Machine-learning estimates, not calculations

At the surrogate r2SCAN+rVV10 level, cubic TiIr3(110) grown on orthorhombic Cr3C(011) shows a work of separation of 5.7 J/m².